ML-HSE06 predicts that IrAcO4 (Cmc21, orthorhombic) has a predicted least direct gap of 1.35 eV.
ML-r2SCAN+rVV10 gives AlAgAs2S6 (C2, monoclinic) a Poisson ratio of 0.276.
ML-r2SCAN+rVV10 and r2SCAN gives ScBiS3 (R3m, rhombohedral) a highest polar longitudinal frequency of 360 cm-1.
ML-r²SCAN predicts that Sc2YGeSi (I4mm, tetragonal) has a rms Fermi velocity of 3.00 ×10⁵ m/s.
ML-r²SCAN predicts that SrRuAs2O8 (P3, trigonal) has a distance to the next conduction band of its spin of 0.05 eV.
ML-r²SCAN predicts that FeNi4BIr2 (P3m1, trigonal) has an elastic constant (C11) of 389 GPa.
ML-r²SCAN gives antifluorite sodium oxide (at 300 kelvin) a median speed (heat carriers) of 3.62 km/s.
ML-r2SCAN shifted to the HSE06 gap gives bismuth copper oxyselenide (P21, monoclinic) a refractive index at long wavelengths of 3.16.